Approximate values from a learned model for possibly hypothetical materials (not calculations):

1. amorphous Zr71Bi15Si14 oxide: ML-r2SCAN+rVV10 (remark: a learned potential made the glass) volumetric mass density 5.62 g/cm3
2. In0.3125Al0.625Ga0.0625P/In0.5Al0.5P, pseudomorphic on GaAs(001): ML-HSE06 + SOC (remark: this method failed a lab check) hole barrier from In0.3125Al0.625Ga0.0625P into In0.5Al0.5P 0.00 eV